Estimated by a model fitted to DFT

Crystal	Symmetry	System	Functional	Remark	Result
monoclinic HfO2	P21/c	1NN complex of W at a site normally held by Hf with an extra Cu atom between lattice sites	ML-HSE06	shallow levels aren't counted	0/-1 thermodynamic level below the CBM 0.83 eV
rutile SnO2	P42/mnm	Mg on Sn's site next to interstitial N	ML-HSE06	shallow levels aren't counted	depth of the +2/+1 level below the CBM 2.67 eV